Rough figures, taken from calculations and perturbed at random.

Approximate r²SCAN (VASP, relaxed) predicts the bulk-to-site segregation energy for the As-on-Si substitution with 5 Ti and 3 Si neighbours in the film of the a-Ti₀.₅₀Si₀.₅₀-on-Si contact (site 7, sample 11) to be -0.56 eV.
For a system consisting of the phosphorus dopant replacing silicon at site 1 of atomic plane 2 (coordinated by 4 Si) at the interface between silicon and amorphous Co₀.₅₀Si₀.₅₀, sample 2, the approximate HSE06 (VASP, unrelaxed, k points: 2, spin: True) bulk-to-site segregation energy is about -1.18 eV.
Approximate HSE06 + SOC | the arsenic dopant replacing silicon at site 3 of atomic plane 3 (coordinated by 4 Si) at the interface between silicon and amorphous Y₀.₃₃Si₀.₆₇, sample 4 | bulk-to-site segregation energy | about -0.57 eV
According to approximate r²SCAN (VASP, unrelaxed, k points: 4), the bulk-to-site segregation energy for interstitial As in the amorphous film of an a-Ti₀.₅₀Ge₀.₅₀/Ge contact (site 1, 3 Ti and 5 Ge neighbors, sample 1) equals 0.38 eV.
Going by approximate r²SCAN (VASP, relaxed), the bulk-to-site segregation energy for the sulfur dopant replacing silicon at site 2 of atomic plane 3 (coordinated by 4 Si) at the interface between silicon and amorphous Ti₀.₅₀Si₀.₅₀, sample 21 should be -1.34 eV.
As for Ga for Si in plane 5 (site 1, with 1 Ge and 3 Si as neighbours) at a contact of amorphous Ti0.33(Si,Ge)0.67 on Si0.5Ge0.5, sample 4, the bulk-to-site segregation energy with approximate HSE06 (VASP, unrelaxed) comes out at -0.2 eV.
The bulk-to-site segregation energy that approximate HSE06 + SOC assigns to the aluminum dopant replacing silicon at site 1 of atomic plane 3 (coordinated by 4 Si) at the interface between silicon and amorphous Ti₀.₃₃Si₀.₆₇, sample 2 is -0.7 eV.
We report the approximate HSE06 + SOC bulk-to-site segregation energy for the tin dopant replacing silicon at site 1 of atomic plane 5 (coordinated by 4 Si) at the interface between silicon and amorphous Mo₀.₃₃Si₀.₆₇, sample 2 as 0.0 eV.
[approximate HSE06 (VASP, unrelaxed, k points: 2)] The bulk-to-site segregation energy for an amorphous Ti₀.₆₂(Si,Ge)0.38 contact to Si₀.₅Ge₀.₅ with Ga replacing Ge at film site 6 (neighbors: 7 Ti + 2 Si, sample 4) is -0.24 eV.
Note on the P-on-Si substitution with 3 Ti and 2 Si neighbours in the film of the a-Ti₀.₅₀Si₀.₅₀-on-Si contact (site 1, sample 7): bulk-to-site segregation energy with approximate r²SCAN (VASP, relaxed, k points: 4) is about -0.9 eV.
The approximate r²SCAN (VASP, relaxed) value of the bulk-to-site segregation energy for a substitutional sulfur dopant at the amorphous-Ti₀.₅₀Si₀.₅₀-on-Si contact (wide sample 4, atomic layer 1, Si site 6, neighbouring atoms: 4 Ti and 3 Si) is about -2.36 eV.
Evaluating the bulk-to-site segregation energy for the Ga-on-Si substitution with 2 Ti and 4 Si neighbours in the film of the a-Ti₀.₅₀Si₀.₅₀-on-Si contact (site 1, sample 6) with approximate r²SCAN (Ansatz, unrelaxed, k points: 4) gives about -0.5 eV.
If approximate r²SCAN (VASP, relaxed, k points: 4) is used for the amorphous Ti₀.₅₀(Si,Ge)0.50 contact to Si₀.₅Ge₀.₅ with Si replaced by P at film site 3 (sample 17, neighbouring atoms 3 Ti, 1 Ge and 2 Si), the resulting bulk-to-site segregation energy is -0.72 eV.
The bulk-to-site segregation energy that approximate HSE06 + SOC assigns to Sb_Ge in the amorphous layer of the a-Ti₀.₅₀(Si,Ge)0.50/Si₀.₅Ge₀.₅ contact (sample 11, site 3, neighbors: 1 Ti + 3 Ge) is about -1.5 eV.
